Surrogate-model predictions

At the ML-predicted r2SCAN meta-GGA level, Bi migration by the vacancy mechanism in C (space group Fd-3m) (diamond-cubic, on C's site, paired with a vacancy of C, charge 0) shows a migration barrier of 10.21 eV.

At the ML-estimated HSE06 hybrid DFT level, Sc on Hf's site next to interstitial Fe in monoclinic HfO2 (space group P21/c) shows a binding energy (positive if they attract) (Sc_Hf(-1) + Fe_i(-2) → Sc_Hf–Fe_i(-3)) of -0.1 eV.

At the surrogate HSE06 hybrid DFT level, Ca on Al's site next to Cu on Al's site in α-Al2O3 (space group R-3c) (remark: shallow levels aren't counted) shows a transition level above valence band (-2/-3) of 4.55 eV.

According to estimated HSE06 hybrid DFT, the Na_Ga–V_Ga pair in Ga1 N1 (remark: shallow levels aren't counted) has a transition level above valence band (+1/0) of 0.9 eV.

At the estimated HSE06 hybrid DFT level, the C_S–Mg_W pair in 2H-WS2 shows a binding energy (positive if they attract) (C_S(-1) + Mg_W(-2) → C_S–Mg_W(-3)) of -0.38 eV.

At the ML-predicted HSE06 hybrid DFT level, the Au_Si–Zn_Si pair in Si (remark: shallow levels aren't counted) shows a transition level above valence band (+1/0) of 0.14 eV.

At the surrogate HSE06 hybrid DFT level, N on O's site next to P on O's site in β-Ga2O3 (space group C2/m) shows a binding energy (positive if they attract) (Fermi level at the host's own trapped hole's level) of -1.59 eV.

According to ML-predicted HSE06 hybrid DFT, the Mg_C–Cl_i pair in 4H-SiC (remark: shallow levels aren't counted) has a transition level above valence band (+2/+1) of 0.6 eV.

According to ML-estimated HSE06 hybrid DFT, the Cu_Zr–Ta_Hf pair in monoclinic ordered Hf0.5Zr0.5O2 (space group Pc) (alloy with ordered site occupancy) has a binding energy (positive if they attract) (Cu_Zr(-2) + Ta_Hf(+1) → Cu_Zr–Ta_Hf(-1)) of 0.58 eV.

At the ML-HSE06 hybrid DFT level, Be on Si's site next to Sc on Si's site in alpha-quartz SiO2 (space group P3221) shows a binding energy (positive if they attract) (Be_Si(0) + Sc_Si(-1) → Be_Si–Sc_Si(-1)) of 1.37 eV.

At the ML-predicted HSE06 hybrid DFT level, the N_O–V_Zr pair in m-ZrO2 (remark: shallow levels aren't counted) shows a transition level above valence band (+1/0) of 2.49 eV.

According to ML-predicted r2SCAN meta-GGA, interstitial Zn diffusion in bixbyite In2O3 (q = 0) has a migration barrier of 0.66 eV.

According to ML-predicted HSE06 hybrid DFT, interstitial Cu next to interstitial Li in zinc-blende GaAs (space group F-43m) has a binding energy (positive if they attract) (Fermi level at the conduction band's bottom) of 0.65 eV.

At the surrogate r2SCAN meta-GGA level, As migration by the interstitial mechanism in GeO2 (space group P42/mnm) (rutile, charge +3) shows a migration barrier of 2.12 eV.

According to ML-HSE06 hybrid DFT, the C_O–Si_Zn pair in O1 Zn1 (remark: shallow levels aren't counted) has a transition level above valence band (+2/+1) of 0.61 eV.